Note: every value here is a machine-learned estimate of the named method's result; none was calculated or measured. Some random noise has been added.

Entry for Nb_Ga–Oᵢ in zinc-blende gallium arsenide: ML-predicted DFT-HSE06 binding energy E_b (neutral pair from neutral constituents, isolated defects minus complex) = 2.37 eV.
Next is Zr_Sr-Al_i in antiferrodistortive strontium titanium oxide, where ML-predicted DFT-HSE06 puts the association energy (energy released on pairing) for neutral pair from neutral constituents at about 2.0 eV.
Next is the Zr_Sr–Zr_i complex in tetragonal SrTiO3 (I4/mcm, No. 140), where ML-predicted DFT-HSE06 puts the binding energy (positive if they attract) (between neutral defects) at 2.0 eV.
The binding energy (positive if they attract) (between neutral defects) obtained with ML-predicted DFT-HSE06 for Si$_{Sn}$–Va$_{Sn}$ in α-tin monoxide (P4/nmm) is about 1.8 eV.
With ML-predicted DFT-HSE06, the E_bind for neutral pair from neutral constituents (isolated defects minus complex) for the Zr–vacancy complex (Zr_Hf–V_O) in zircon-type hafnium(IV) silicate is 0.2 eV.
Within the ML-predicted DFT-HSE06 approximation, the binding energy of the complex for neutral pair from neutral constituents (energy cost of separating the pair) for an interstitial vanadium atom paired with an interstitial Au atom in ferroelectric orthorhombic HfO2 takes the value 2.4 eV.
We report the ML-predicted DFT-HSE06 binding energy (positive if they attract) (between neutral defects) for vanadium incorporated on the Ga sublattice neighboring Ta incorporated on the Ga sublattice in zinc blende gallium antimonide (F-43m) as 0.6 eV.
Question: For the Cr_i–Ti_i complex in Hf1 O4 Zr1 (Pc, #7, an ordered alloy), what is the binding energy (positive if they attract) (between neutral defects) in ML-predicted DFT-HSE06? Answer: 1.2 eV.
